Task: estimate the ML-HSE06 result for Cu4 Eu1 P2 [R-3m, no. 166].
Answer: estimated band gap Eg 0.0 eV

Task: estimate the ML-DD-r2SCANH with spin-orbit coupling result for Po1 Se2 [R-3m, no. 166].
Answer: estimated band gap Eg 0.4 eV

Task: estimate the ML-HSE06 result for C4H6CuN8 [P21/c, no. 14].
Answer: estimated band gap Eg 3.6 eV

Q: What does ML-HSE06 give for C2H7K2NO13V2 [P-1, no. 2]?
A: The estimated band gap Eg is 4.2 eV.

Q: What does ML-HSE06 give for As1 Cd1 Ge1 P1 [Cc, no. 9]?
A: The estimated band gap Eg is 1.1 eV.

Task: estimate the ML-HSE06 result for F24 Ge1 Pd2 Zn9 [C2/m, no. 12].
Answer: estimated band gap Eg 2.6 eV

Q: What does ML-GW (G0W0 from r2SCAN) give for LiInThS4 [P3]?
A: The estimated band gap Eg is 3.6 eV.

Task: estimate the ML-HSE06 result for TbK(V2O4)(SO4)·H2O [C2/m] (remark: 4f levels left out).
Answer: estimated band gap Eg 3.9 eV

Task: estimate the ML-HSE06 result for Ag1 Al1 Ba2 Te4 [I-4, no. 82].
Answer: estimated band gap Eg 2.2 eV

Q: What does an ML model of an optimally tuned hybrid with spin-orbit coupling give for Ag2 Al1 B1 S4 [I-4, no. 82]?
A: The estimated band gap Eg is 3.7 eV.

Task: estimate the ML-HSE06 result for Sr2Sn [Pnma].
Answer: estimated band gap Eg 0.5 eV

Q: What does ML-HSE06 give for Pb1 S8 Sn7 [R3, no. 146]?
A: The estimated band gap Eg is 1.6 eV.